Properties predicted by machine learning for known or invented materials (not first-principles results):

## lead sulfide (100)/TbNiSb(100)
ML-r2SCAN+rVV10 with HSE06 band edges results
remark: 4f levels left out
E<sub>v</sub>(film) - E<sub>v</sub>(substrate): -0.7 eV

## Ia-3 Pr2O3(110) on R-3m B(10-11)
ML-r2SCAN+rVV10 with HSE06 band edges results
remark: 4f levels left out
E<sub>v</sub>(film) - E<sub>v</sub>(substrate): -3.3 eV

## AlGaAs<sub>2</sub>(100) [zincblende (110)]/SrBi<sub>2</sub>O<sub>4</sub>(100)
ML-r2SCAN+rVV10 with HSE06 band edges results
E<sub>v</sub>(film) - E<sub>v</sub>(substrate): 2.1 eV

## P63/mmc InGaO3(11-20) on P-4m2 Ga2AsP(001) [zincblende (100)]
ML-r2SCAN+rVV10 with HSE06 band edges results
E<sub>v</sub>(film) - E<sub>v</sub>(substrate): -2.6 eV

## titanium dioxide (112) [I4<sub>1</sub>/amd]/barium hydride chloride (001)
ML-r2SCAN+rVV10 with HSE06 band edges results
E<sub>v</sub>(film) - E<sub>v</sub>(substrate): -1.9 eV

## t-ZrO<sub>2</sub>(100)/SiGe(110)
ML-r2SCAN+rVV10 with HSE06 band edges results
E<sub>v</sub>(film) - E<sub>v</sub>(substrate): -4.6 eV

## aluminum fluoride (01-12)/4H silicon carbide (10-10)
ML-r2SCAN+rVV10 with HSE06 band edges results
E<sub>v</sub>(film) - E<sub>v</sub>(substrate): -5.8 eV

## BaMg<sub>2</sub>P<sub>2</sub>(0001)/indium phosphide (110), fit 2
ML-r2SCAN+rVV10 with HSE06 band edges results
E<sub>v</sub>(film) - E<sub>v</sub>(substrate): -0.2 eV

## cadmium tin phosphide (110)/silicon carbide (110) [F-43m]
ML-r2SCAN+rVV10 with HSE06 band edges results
E<sub>v</sub>(film) - E<sub>v</sub>(substrate): 0.9 eV

## P-4m2 InGaAs2(100) [zincblende (110)] on Fm-3m TmN(100)
ML-r2SCAN+rVV10 with HSE06 band edges results
remark: 4f levels left out
E<sub>v</sub>(film) - E<sub>v</sub>(substrate): 0.4 eV

## Pnma BaCl2(001) on Pnma Sr2Sn(001)
ML-r2SCAN+rVV10 with HSE06 band edges results
E<sub>v</sub>(film) - E<sub>v</sub>(substrate): -5.2 eV

## monoclinic magnesium pyrovanadate (110)/aluminum nitride (10-10)
ML-r2SCAN+rVV10 with HSE06 band edges results
E<sub>v</sub>(film) - E<sub>v</sub>(substrate): -1.9 eV

## sodium antimonide (0001)/zinc gallium telluride (100)
ML-r2SCAN+rVV10 with HSE06 band edges results
E<sub>v</sub>(film) - E<sub>v</sub>(substrate): 0.9 eV

## tetragonal barium titanate (100)/CZTSe(001)
ML-r2SCAN+rVV10 with HSE06 band edges results
E<sub>v</sub>(film) - E<sub>v</sub>(substrate): -1.9 eV

## dicalcium germanide (100)/rubidium trisulfide (110), fit 2
ML-r2SCAN+rVV10 with HSE06 band edges results
E<sub>v</sub>(film) - E<sub>v</sub>(substrate): 1.8 eV

## Zr<sub>2</sub>N<sub>2</sub>S(0001)/SrZn<sub>2</sub>P<sub>2</sub>(0001)
ML-r2SCAN+rVV10 with HSE06 band edges results
E<sub>v</sub>(film) - E<sub>v</sub>(substrate): -1.0 eV

## CaCd<sub>2</sub>P<sub>2</sub>(0001)/KSmS<sub>2</sub>(0001)
ML-r2SCAN+rVV10 with HSE06 band edges results
remark: 4f levels left out
E<sub>v</sub>(film) - E<sub>v</sub>(substrate): 0.5 eV

## tin monoxide (001)/aluminum antimonide (110)
ML-r2SCAN+rVV10 with HSE06 band edges results
E<sub>v</sub>(film) - E<sub>v</sub>(substrate): 0.1 eV

## C2/m Al2O3(100) on Fm-3m Xe(100)
ML-r2SCAN+rVV10 with HSE06 band edges results
E<sub>v</sub>(film) - E<sub>v</sub>(substrate): 0.1 eV

## ruthenium monosilicide (100)/copper gallium diselenide (101)
ML-r2SCAN+rVV10 with HSE06 band edges results
E<sub>v</sub>(film) - E<sub>v</sub>(substrate): 0.5 eV

## Pna21 LiB3O5(100) on Pnnm FeSe2(010)
ML-r2SCAN+rVV10 with HSE06 band edges results
E<sub>v</sub>(film) - E<sub>v</sub>(substrate): -4.4 eV

## sodium fluoride (100)/bismuth oxyselenide (103)
ML-r2SCAN+rVV10 with HSE06 band edges results
E<sub>v</sub>(film) - E<sub>v</sub>(substrate): -3.8 eV

## barium tungstate (001)/Sr<sub>5</sub>Nb<sub>4</sub>O<sub>15</sub>(0001) [P-3m1]
ML-r2SCAN+rVV10 with HSE06 band edges results
E<sub>v</sub>(film) - E<sub>v</sub>(substrate): -0.7 eV

## P63/mmc Zr2N2S(0001) on Pnma MoO3(100), fit 2
ML-r2SCAN+rVV10 with HSE06 band edges results
E<sub>v</sub>(film) - E<sub>v</sub>(substrate): 2.8 eV

## potassium fluoride (100)/strontium bismuth tantalate (100)
ML-r2SCAN+rVV10 with HSE06 band edges results
E<sub>v</sub>(film) - E<sub>v</sub>(substrate): -1.9 eV

## RbNdS<sub>2</sub>(0001)/germanium(111)
ML-r2SCAN+rVV10 with HSE06 band edges results
remark: 4f levels left out
E<sub>v</sub>(film) - E<sub>v</sub>(substrate): -0.5 eV

## lanthanum bromide (10-11)/indium arsenide (110)
ML-r2SCAN+rVV10 with HSE06 band edges results
E<sub>v</sub>(film) - E<sub>v</sub>(substrate): -2.4 eV

## tin(IV) fluoride (001)/lithium oxide (111)
ML-r2SCAN+rVV10 with HSE06 band edges results
E<sub>v</sub>(film) - E<sub>v</sub>(substrate): -4.6 eV

## sodium selenide (110)/HgCdTe<sub>2</sub>(100) [zincblende (110)], fit 2
ML-r2SCAN+rVV10 with HSE06 band edges results
E<sub>v</sub>(film) - E<sub>v</sub>(substrate): -1.3 eV

## rhombohedral copper aluminum oxide (01-12)/aluminum nitride (11-20)
ML-r2SCAN+rVV10 with HSE06 band edges results
E<sub>v</sub>(film) - E<sub>v</sub>(substrate): 1.0 eV

## sodium telluride (111)/Rb<sub>2</sub>HgO<sub>2</sub>(110), fit 3
ML-r2SCAN+rVV10 with HSE06 band edges results
E<sub>v</sub>(film) - E<sub>v</sub>(substrate): 1.2 eV

## tin dioxide (100)/aluminum arsenate (01-12)
ML-r2SCAN+rVV10 with HSE06 band edges results
E<sub>v</sub>(film) - E<sub>v</sub>(substrate): 0.5 eV